Crystal	Symmetry	Case	Theory	Antisite pair formation energy (nearby sites) [eV]
Zr2AgPd	P4/mmm	single Ag ↔ Zr site swap, charge: 0	ML-r²SCAN	0.83
Cr2Mo3O12	Pbcn	Cr and Mo on each other's sites, charge: 0	ML-r²SCAN	3.01
MgGe2	Cmcm	Ge and Mg on each other's sites, charge: 0	ML-r²SCAN	0.97
AuGe	P63/mmc	single Au ↔ Ge site swap, charge: 0	ML-r²SCAN	0.69
Sr4In2N	I41/amd	single In ↔ Sr site swap, charge: 0	ML-r²SCAN	2.55
Sc4Ta7In3C7	P-3m1	single In ↔ Ta site swap, charge: 0	ML-r²SCAN	4.33
indium phosphide	F-43m	single In ↔ P site swap, charge: 0	ML-r²SCAN	3.70
GeSb4Se7	P-3m1	Ge and Sb on each other's sites, charge: 0	ML-r2SCAN+rVV10	0.00
Sb4Te3O3	Pmc21	single O ↔ Te site swap, charge: 0	ML-r2SCAN+rVV10	1.25
ZnCaPdO3	C2/m	single Ca ↔ Zn site swap, charge: 0	ML-r²SCAN	1.29
Sc2TiPd5	Pbam	single Ti ↔ Sc site swap, charge: 0	ML-r²SCAN	0.05
MgAl2SnAs4	I-42m	single Mg ↔ Al site swap, charge: 0	ML-r2SCAN+rVV10	0.49
LaPd4Cu	P-6m2	single La ↔ Pd site swap, charge: 0	ML-r²SCAN	2.99
HfPd15Pb4	P4/mmm	single Pb ↔ Pd site swap, charge: 0	ML-r²SCAN	1.11
Ge4O3	P6/mmm	single O ↔ Ge site swap, charge: 0	ML-r²SCAN	3.57
ZnGa	Cmcm	single Ga ↔ Zn site swap, charge: 0	ML-r²SCAN	0.22